Estimates, from a fitted model

For each compound: ML-estimated fundamental gap [electron volts]; ML-estimated Debye temperature Θ_D [kelvin]
IrSO4, 2.97 319
Ba4SnP4 (P-43n), 1.03 225
Pb2.77Sn0.23O4, 2.43 195
AgNb2PO10, 2.34 362
Ba3Ho2(AsS4)4, 2.48 228
Ba3Te5Pd, 0.47 173
Ga8Se1.67Te13.33, 1.04 199
InKGe2Te6, 1.03 148
ClSiS, 3.91 196
potassium silver zirconium selenide (KAgZrSe3), 1.22 187
InRb3C3O9, 4.78 303
Zn0.5Cd0.5Ag2P2S6, 2.56 224
zirconium hafnium sulfide (Zr0.8835Hf0.0465S2), 1.78 269
GeCl0.05I3.95, 2.34 105
Cd0.85Ru0.15GeAs2, 0.81 240
chromium selenide (CrSe2), 0.60 252